formula & theory & remark & conduction band discontinuity (barrier for electrons) [eV] \\
\hline
amorphous Mg0.6Sc0.4O1.2 on 3C-SiC & ML-r²SCAN with hybrid band edges & a learned potential made the glass; this method failed a lab check & 2.78 \\
a-Ta$_{0.8}$B$_{0.2}$O$_{2.3}$ deposited on GaN & ML-r²SCAN with hybrid band edges & a learned potential made the glass; this method failed a lab check & 1.34 \\
a-Ge$_{0.8}$Lu$_{0.2}$O$_{1.9}$ deposited on GaAs & ML-r²SCAN with hybrid band edges & a learned potential made the glass; this method failed a lab check & 0.87 \\
a-Ca$_{0.7}$Ti$_{0.3}$O$_{1.11}$N$_{0.12}$ deposited on 4H-SiC & ML-r²SCAN with hybrid band edges & a learned potential made the glass; this method failed a lab check & -0.22 \\
a-Hf$_{0.5}$Y$_{0.5}$O$_{1.5}$N$_{0.17}$ deposited on GaN & ML-r²SCAN with hybrid band edges & a learned potential made the glass; this method failed a lab check & 1.53 \\
a-Ta$_{0.8}$Nb$_{0.2}$O$_{1.52}$N$_{0.65}$ deposited on single-layer MoS$_2$ & ML-r²SCAN with hybrid band edges & a learned potential made the glass; this method failed a lab check & 0.50 \\
amorphous Si1Sr0.8In0.8 on Si & ML-r²SCAN with hybrid band edges & a learned potential made the glass; this method failed a lab check & 0.90 \\
amorphous Sn0.6Zr0.4O2 on 3C-SiC & ML-r²SCAN with hybrid band edges & a learned potential made the glass; this method failed a lab check & -0.11 \\